Q: What does ML-r2SCAN give for yttrium gold silicide (Y2AuSi) (P2_1/m)?
A: The bare plasma frequency ωpl is 2.7 eV.

Q: What does ML-r2SCAN give for calcium iridium oxide (Ca3IrO5) (Amm2)?
A: The bare plasma frequency ωpl is 1.2 eV.

Q: What does ML-r2SCAN give for Ti6FeCo5 (P-62m)?
A: The bare plasma frequency ωpl is 3.3 eV.

Task: estimate the ML-r2SCAN result for Mg10ZrCuAg4 intermetallic (P3).
Answer: bare plasma frequency ωpl 3.7 eV

Q: What does ML-r2SCAN give for manganese vanadium zinc silicide (Mn2V7Zn7Si8) (P4/m)?
A: The bare plasma frequency ωpl is 1.8 eV.

Q: What does ML-r2SCAN+rVV10 give for iron tantalum telluride (FeTaTe2) (P2_1/c)?
A: The bare plasma frequency ωpl is 1.2 eV.

Task: estimate the ML-r2SCAN result for LiAl8Fe8 intermetallic (P4/mmm).
Answer: bare plasma frequency ωpl 2.7 eV

Task: estimate the ML-r2SCAN+rVV10 result for YMoMn intermetallic (Cmcm).
Answer: bare plasma frequency ωpl 2.6 eV

Task: estimate the ML-r2SCAN result for Ba4Cu2Ga5 intermetallic (P2/m).
Answer: bare plasma frequency ωpl 3.2 eV

Task: estimate the ML-r2SCAN result for Al12GaRe8W7 intermetallic (Cmmm).
Answer: bare plasma frequency ωpl 3.3 eV

Q: What does ML-r2SCAN+rVV10 give for titanium sulfide (Ti5S8) (Pm)?
A: The bare plasma frequency ωpl is 1.6 eV.

Q: What does ML-r2SCAN give for PrB2C2 (P4/mbm)?
A: The bare plasma frequency ωpl is 5.1 eV.

Q: What does ML-r2SCAN give for Ir2Fe2Zn9Al9Y6 (Amm2)?
A: The bare plasma frequency ωpl is 2.1 eV.

Task: estimate the ML-r2SCAN result for LaPt2Ga2 intermetallic (P4/nmm).
Answer: bare plasma frequency ωpl 4.3 eV

Task: estimate the ML-r2SCAN result for titanium molybdenum cobalt silicide (TiMoCoSi2) (Imm2).
Answer: bare plasma frequency ωpl 2.6 eV

Q: What does ML-r2SCAN+rVV10 give for NbNi8InGa6 (Pm-3m)?
A: The bare plasma frequency ωpl is 4.7 eV.

Q: What does ML-r2SCAN give for Ta5Pt4 intermetallic (C2/m)?
A: The bare plasma frequency ωpl is 3.8 eV.

Task: estimate the ML-r2SCAN result for silver zinc silicide (Ag8Zn3Si2) (I-43m).
Answer: bare plasma frequency ωpl 4.4 eV

Q: What does ML-r2SCAN give for CaZn2Ga6 intermetallic (P4/mmm)?
A: The bare plasma frequency ωpl is 7.3 eV.

Task: estimate the ML-r2SCAN result for Zr3Zn4Al2 intermetallic (C2/m).
Answer: bare plasma frequency ωpl 3.6 eV

Q: What does ML-r2SCAN give for La2Ni3Si2 (P21/c)?
A: The bare plasma frequency ωpl is 2.1 eV.

Q: What does ML-r2SCAN give for Sc8Fe2Al intermetallic (C2/m)?
A: The bare plasma frequency ωpl is 1.5 eV.

Task: estimate the ML-r2SCAN result for Nb9V8Cr16Ga intermetallic (Pmmm).
Answer: bare plasma frequency ωpl 3.8 eV

Q: What does ML-r2SCAN give for SnIr2Cu intermetallic (Fm-3m)?
A: The bare plasma frequency ωpl is 5.8 eV.